Machine-learning estimates, not calculations

## Co$_2$MnAl(110)/ZnAl$_2$Te$_4$(100) interface
estimated r²SCAN+rVV10 results
remark: this method failed a lab check: work of separation
interface separation energy: 1.15 J/m²

## Ti$_4$O$_5$(001)/InSb(100) interface
estimated r²SCAN+rVV10 results
remark: this method failed a lab check: work of separation
interface separation energy: 1.04 J/m²

## YIr$_2$(111)/cubic HfO$_2$(111) interface
estimated r²SCAN+rVV10 results
remark: this method failed a lab check: work of separation
interface separation energy: 1.89 J/m²

## V$_3$Sn(100)/In$_2$S$_3$(001) interface
estimated r²SCAN+rVV10 results
remark: this method failed a lab check: work of separation
interface separation energy: 2.13 J/m²

## R-3m HgIn(01-12) on R-3 ZnSnF6(01-12)
estimated r²SCAN+rVV10 results
remark: this method failed a lab check: work of separation
interface separation energy: 0.53 J/m²

## Ti$_8$C$_5$(0001)/V$_3$B$_2$(110) interface
estimated r²SCAN+rVV10 results
interface separation energy: 5.54 J/m²

## PrPt$_2$(110)/V$_3$S(110) interface
estimated r²SCAN+rVV10 results
interface separation energy: 2.99 J/m²

## Mo$_3$Si(100)/Ni$_3$Si(100) interface
estimated r²SCAN+rVV10 results
interface separation energy: 5.39 J/m²

## ZrS$_2$(0001)/AlP(111)A interface
estimated r²SCAN+rVV10 results
interface separation energy: 0.38 J/m²

## Pm-3m HoHg(110) on I-43d Bi4Ge3O12(100)
estimated r²SCAN+rVV10 results
remark: this method failed a lab check: work of separation
interface separation energy: 2.66 J/m²

## CrB(010)/FeSe$_2$(010) interface
estimated r²SCAN+rVV10 results
remark: this method failed a lab check: work of separation
interface separation energy: 2.39 J/m²

## AlGaN$_2$(100) [wurtzite (11-20)]/Ca$_3$Ti$_2$O$_7$(110) interface
estimated r²SCAN+rVV10 results
interface separation energy: 2.59 J/m²

## Fm-3m Pd(111) on C2/c LiTa3O8(110)
estimated r²SCAN+rVV10 results
remark: this method failed a lab check: work of separation
interface separation energy: 0.67 J/m²

## Li$_2$S(110)/RbTmS$_2$(0001) interface
estimated r²SCAN+rVV10 results
interface separation energy: 0.2 J/m²

## AgScSe$_2$(10$\bar{1}$0)/Pr$_2$O$_2$Te(101) interface
estimated r²SCAN+rVV10 results
interface separation energy: 0.88 J/m²

## Al(111)/NaN$_3$(01$\bar{1}$2) interface
estimated r²SCAN+rVV10 results
remark: this method failed a lab check: work of separation
interface separation energy: 0.31 J/m²

## AlNbO$_4$(001)/Sm$_2$O$_2$Te(101) interface
estimated r²SCAN+rVV10 results
interface separation energy: 0.85 J/m²

## LiPb(10$\bar{1}$1)/La$_2$O$_2$Te(103) interface
estimated r²SCAN+rVV10 results
remark: this method failed a lab check: work of separation
interface separation energy: 0.86 J/m²

## Y$_4$C$_5$(010)/TaB(001) interface
estimated r²SCAN+rVV10 results
interface separation energy: 3.64 J/m²

## K(110)/ScAlO$_3$(001) interface
estimated r²SCAN+rVV10 results
remark: this method failed a lab check: work of separation
interface separation energy: 0.74 J/m²

## P4mm BaTiO3(210) on I41/amd HfSiO4(110)
estimated r²SCAN+rVV10 results
interface separation energy: 1.29 J/m²

## HgIn(10$\bar{1}$4)/NbGa$_3$(101) interface
estimated r²SCAN+rVV10 results
interface separation energy: 1.93 J/m²

## Fm-3m Cu(100) on Fm-3m PaN(100)
estimated r²SCAN+rVV10 results
interface separation energy: 2.49 J/m²

## LiI(100)/Ag$_2$GeS$_3$(100) interface
estimated r²SCAN+rVV10 results
interface separation energy: 0.24 J/m²

## ZrRh$_3$(111)/Ru$_2$B$_3$(10$\bar{1}$2) interface
estimated r²SCAN+rVV10 results
interface separation energy: 5 J/m²

## Pm-3m ScRh3(100) on Fm-3m NdTe(100)
estimated r²SCAN+rVV10 results
interface separation energy: 2.95 J/m²

## Cu$_2$SnTe$_3$(101)/Sm(0001) interface
estimated r²SCAN+rVV10 results
interface separation energy: 1.94 J/m²

## Ta-terminated Ta$_2$B(001) (CuAl2 structure) covered by Na(110)
estimated r²SCAN+rVV10 results
remark: this method has passed no lab check, and failed one on pairs that react
work of interfacial separation per unit area: 1.43 J/m²

## Mg$_3$NF$_3$(100)/NiCl$_2$(0001) interface
estimated r²SCAN+rVV10 results
interface separation energy: 0.43 J/m²

## SrS$_2$(001)/In$_4$Te$_3$(010) interface
estimated r²SCAN+rVV10 results
interface separation energy: 0.58 J/m²

## Fm-3m TmN(100) on Fm-3m AgCl(100)
estimated r²SCAN+rVV10 results
interface separation energy: 0.92 J/m²

## P63mc GaN(11-20) on R-3m RbLaO2(10-14)
estimated r²SCAN+rVV10 results
interface separation energy: 1.54 J/m²